Estimated by a model fitted to DFT

ML-estimated HSE06 predicts that the K_Hf-Si_Hf pair in HfZrO4 (space group Pc) (an ordered alloy) (remark: shallow levels aren't counted) has a transition level above valence band (-1/-3) of 2.03 eV.